Estimated by a model fitted to DFT

Task: estimate the estimated r2SCAN+rVV10 result for TmMg(110) grown on Cu(100).
Answer: work of interfacial separation 3.02 J/m^2

Task: estimate the estimated r2SCAN+rVV10 result for Fm-3m Al(110) on Im-3m Li(110).
Answer: work of interfacial separation 1.64 J/m^2

Q: What does estimated r2SCAN+rVV10 give for PtSn2(111) grown on BP(110) (remark: this method failed a lab check: work of separation)?
A: The work of interfacial separation is 1.12 J/m^2.

Task: estimate the estimated r2SCAN+rVV10 result for BaMg2Sb2(0001) grown on TlBr(100).
Answer: work of interfacial separation 0.39 J/m^2

Q: What does estimated r2SCAN+rVV10 give for Ag(100) grown on InGaO3(0001) (remark: this method failed a lab check: work of separation)?
A: The work of interfacial separation is 0.9 J/m^2.

Task: estimate the estimated r2SCAN+rVV10 result for Cmcm HfSi2(010) on Im-3m V(100).
Answer: work of interfacial separation 4.74 J/m^2

Q: What does estimated r2SCAN+rVV10 give for P-62m TaN(10-10) on Pnnm RuAs2(010) (remark: this method failed a lab check: work of separation)?
A: The work of interfacial separation is 3.34 J/m^2.

Task: estimate the estimated r2SCAN+rVV10 result for Pnma NiGe(101) on Pnma Ca2Si(011) (remark: this method failed a lab check: work of separation).
Answer: work of interfacial separation 2.01 J/m^2

Task: estimate the estimated r2SCAN+rVV10 result for Cr5B3(101) grown on CoPt(001).
Answer: work of interfacial separation 5.46 J/m^2

Q: What does estimated r2SCAN+rVV10 give for Ba5Ta4O15(0001) grown on FeAs2(001)?
A: The work of interfacial separation is 0.96 J/m^2.

Task: estimate the estimated r2SCAN+rVV10 result for P6322 Ni3N(0001) on Pm-3m NbRh3(111).
Answer: work of interfacial separation 5.06 J/m^2

Q: What does estimated r2SCAN+rVV10 give for AlF3(0001) grown on CuBSe2(103)?
A: The work of interfacial separation is 0.64 J/m^2.